Surrogate-model predictions

Y₂BiO₂ (101)/RuAl (110)
functional: ML-predicted r2SCAN+rVV10
work of interfacial separation: 1.7 J m⁻²

ZrRu (110)/W₂C (010)
functional: ML-predicted r2SCAN+rVV10
work of interfacial separation: 4.6 J m⁻²

Mg (101̄0)/PdCoO₂ (0001)
functional: ML-predicted r2SCAN+rVV10
work of interfacial separation: 4.6 J m⁻²

TaP (101)/ZrH₂ (101)
functional: ML-predicted r2SCAN+rVV10
work of interfacial separation: 2.7 J m⁻²

ZrMo₂ (110)/CoSi₂ (110)
functional: ML-predicted r2SCAN+rVV10
work of interfacial separation: 5 J m⁻²

HfTe₅ (021)/AlB₂ (0001)
functional: ML-predicted r2SCAN+rVV10
work of interfacial separation: 1 J m⁻²

TiIr₃ (110)/Sr (0001)
functional: ML-predicted r2SCAN+rVV10
work of interfacial separation: 3 J m⁻²

V₂C (111)/monoclinic ZrO₂ (111̄)
functional: ML-predicted r2SCAN+rVV10
remark: this method failed a lab check: work of separation
work of interfacial separation: 2.8 J m⁻²

fcc Co (111)/Tl₂PtCl₆ (111)
functional: ML-predicted r2SCAN+rVV10
remark: this method failed a lab check: work of separation
work of interfacial separation: 1.3 J m⁻²

Mg (101̄0)/monoclinic HfO₂ (111)
functional: ML-predicted r2SCAN+rVV10
remark: this method failed a lab check: work of separation
work of interfacial separation: 0.8 J m⁻²

MnPd (001)/Co₂FeGa (100)
functional: ML-predicted r2SCAN+rVV10
work of interfacial separation: 5.1 J m⁻²

Ta (110)/TaGe₂ (101̄0)
functional: ML-predicted r2SCAN+rVV10
work of interfacial separation: 3.8 J m⁻²

Nb (110)/RbTbSe₂ (101̄4)
functional: ML-predicted r2SCAN+rVV10
remark: this method failed a lab check: work of separation
work of interfacial separation: 1.3 J m⁻²

TiAlN₂ (001) [rock salt (100)]/MnPd (101)
functional: ML-predicted r2SCAN+rVV10
work of interfacial separation: 2.1 J m⁻²

HfB₂ (112̄0)/Pd₃Te₂ (110)
functional: ML-predicted r2SCAN+rVV10
work of interfacial separation: 2.9 J m⁻²

interface between Ru (0001) and LiYF₄ (101) (scheelite structure)
functional: ML-predicted r2SCAN+rVV10
remark: this method failed a lab check: a work of adhesion's change between two substrates
work of separation (WoS): 0.6 J m⁻²

Ir (111)/SrCuAs (101̄0)
functional: ML-predicted r2SCAN+rVV10
remark: this method failed a lab check: work of separation
work of interfacial separation: 2 J m⁻²

CuScO₂ (101̄0)/AgBr (100)
functional: ML-predicted r2SCAN+rVV10
work of interfacial separation: 0.6 J m⁻²

PrMg (100)/CuInTe₂ (103)
functional: ML-predicted r2SCAN+rVV10
remark: this method failed a lab check: work of separation
work of interfacial separation: 2.1 J m⁻²

Pd₂B (010)/ZrSe₂ (0001)
functional: ML-predicted r2SCAN+rVV10
remark: this method failed a lab check: work of separation
work of interfacial separation: 1 J m⁻²

TaSi₂ (101̄0)/TiSi₂ (111) (Fddd)
functional: ML-predicted r2SCAN+rVV10
work of interfacial separation: 2.9 J m⁻²

Bi₂SiO₅ (110)/rhombohedral LaAlO₃ (011̄2)
functional: ML-predicted r2SCAN+rVV10
work of interfacial separation: 1.6 J m⁻²

perovskite CaSnO₃ (001)/InGaN₂ (100) [wurtzite (11-20)]
functional: ML-predicted r2SCAN+rVV10
work of interfacial separation: 2.1 J m⁻²

interface between Ti (0001) and CoSi (001) (FeSi structure)
functional: ML-predicted r2SCAN+rVV10
remark: this method has passed no lab check, and failed one on pairs that react
work of separation (WoS): 4.6 J m⁻²

Pm-3m BaMoO3(111) on Pnma Pd3B(010)
functional: ML-predicted r2SCAN+rVV10
work of interfacial separation: 3.2 J m⁻²

BeTe (110)/LaRhO₃ (100)
functional: ML-predicted r2SCAN+rVV10
work of interfacial separation: 2.2 J m⁻²

FeAl₆ (001)/Ru₇B₃ (0001)
functional: ML-predicted r2SCAN+rVV10
work of interfacial separation: 5.2 J m⁻²

NbPd₃ (001)/ZrB₂ (0001)
functional: ML-predicted r2SCAN+rVV10
work of interfacial separation: 5.4 J m⁻²

P21/c Co2Al9(001) on P63/mmc Ti(10-10)
functional: ML-predicted r2SCAN+rVV10
work of interfacial separation: 3.9 J m⁻²

tetragonal MoO₂ (100)/Al₂Ge₂O₇ (111̄)
functional: ML-predicted r2SCAN+rVV10
remark: this method failed a lab check: work of separation
work of interfacial separation: 0.6 J m⁻²

P63/mmc Tc(0001) on Fm-3m Mg2Sn(110)
functional: ML-predicted r2SCAN+rVV10
remark: this method failed a lab check: work of separation
work of interfacial separation: 2.4 J m⁻²

PdCoO₂ (0001)/YPt₃ (100)
functional: ML-predicted r2SCAN+rVV10
work of interfacial separation: 4.1 J m⁻²